Predictions of a model fitted to DFT for real and hypothetical materials (not simulated directly):

Calculations on VIrSi (P-6m2, #187) with ML-r²SCAN yield an imaginary part of the interband dielectric function at 1 eV of 28.
Calculations on Hf4Mg3Zr4Zn (I4/mmm, #139) with ML-r²SCAN yield an imaginary part of the interband dielectric function at 1 eV of 42.
Calculations on Au2Ga3Si (R-3m, #166) with ML-r²SCAN yield an imaginary part of the interband dielectric function at 1 eV of 35.
Calculations on BaMg4Rh2 (P42/mnm, #136) with ML-r²SCAN yield an imaginary part of the interband dielectric function at 1 eV of 34.
Calculations on Pd3PtSb2 (Cmc21, #36) with ML-r²SCAN yield an imaginary part of the interband dielectric function at 1 eV of 46.
Calculations on TaZr9 (P4/mmm, #123) with ML-r²SCAN yield an imaginary part of the interband dielectric function at 1 eV of 29.
With ML-r²SCAN, we obtain for Sr2NiP (Amm2, #38) an imaginary part of the interband dielectric function at 1 eV of 10.
With ML-r²SCAN, we obtain for Y2Rh6SiHg (Cc, #9) an imaginary part of the interband dielectric function at 1 eV of 45.
With ML-r²SCAN, we obtain for La14In3Cu3Ge25 (P4/mmm) an imaginary part of the interband dielectric function at 1 eV of 33.
With ML-r²SCAN, we obtain for YZrGe (P4/nmm, #129) an imaginary part of the interband dielectric function at 1 eV of 21.
Calculations on CaPt4Mg8 (I4/mmm, #139) with ML-r²SCAN yield an imaginary part of the interband dielectric function at 1 eV of 30.
Calculations on Ti2NbMo (Fm-3m, #225) with ML-r²SCAN yield an imaginary part of the interband dielectric function at 1 eV of 26.
With ML-r²SCAN, we obtain for La4RhPt (C2/c, #15) an imaginary part of the interband dielectric function at 1 eV of 37.
Calculations on InTi4S8 (F-43m, #216) with ML-r²SCAN yield an imaginary part of the interband dielectric function at 1 eV of 7.
Calculations on Rh3Pt2Sn4 (C2/m, #12) with ML-r²SCAN yield an imaginary part of the interband dielectric function at 1 eV of 31.
With ML-r²SCAN, we obtain for Zr2SnN (P63/mmc) an imaginary part of the interband dielectric function at 1 eV of 30.